{"compound": "In2NiCl6F2", "space_group": "C2/m", "method": "ML-r2SCAN meta-GGA", "energy separation to the next valence band of the same spin [eV]": 0.03}
{"compound": "IrBa6O2", "space_group": "C2/m", "method": "ML-r2SCAN meta-GGA", "maximum magnetic moment on an individual atom [Bohr magnetons]": 0.038}
{"compound": "Mn3Ru3Ge2", "space_group": "P-4m2", "method": "ML-r2SCAN meta-GGA", "saturation magnetic polarisation Js [T]": 0.01}
{"compound": "KRb3Te2", "space_group": "P-4m2", "method": "ML-r2SCAN shifted to the HSE06 gap + SOC", "direct absorption onset at α = 1 μm⁻¹ [eV]": 2.7}
{"compound": "Nb2SiBa4", "space_group": "P2/m", "method": "ML-r2SCAN+rVV10", "remark": "probably metallic, and in good metals electrons carry most of the heat", "κ_min [W/mK]": 0.25}
{"compound": "NbNa3F8", "space_group": "C2/c", "method": "ML-r2SCAN shifted to the HSE06 gap", "n(589 nm)": 1.5}
{"compound": "Sr4GeSiB4O14", "space_group": "P1", "method": "ML-r2SCAN + SOC", "electronic band gap at the r2SCAN+SOC level [eV]": 5.3}
{"compound": "Al3Ga2Cu3", "space_group": "P6_3/mmc", "method": "ML-r2SCAN meta-GGA", "Q_LSP (−ε′/ε″) at 633 nm": 0.5}